Estimates, from a fitted model

Columns: ML-estimated fundamental band gap [eV]; ML-estimated bulk modulus [GPa]; ML-estimated formation enthalpy [eV per atom]; ML-estimated high-frequency dielectric constant; ML-estimated highest Γ-point phonon frequency [cm⁻¹]
AlAgI4O12 3.2 38.5 -0.69 4.08 895
GaAs0.94P0.06 1.5 75 -0.42 10.9 329
EuSc0.96Ga0.04CuS3 1.6 66 -1.84 7.6 335
Li2Ba0.1Cd0.9GeS4 3.1 46.0 -1.05 4.58 444
SeF4 5.9 10.8 -1.68 2.45 756
MgH6C4O6 5.8 24.0 -1.01 2.39 3208
Cs2Hg3Te4 [Ibam, No. 72] 1.9 19.3 -0.61 6.9 169
LiVBr2O8 2.7 25.5 -0.75 3.95 965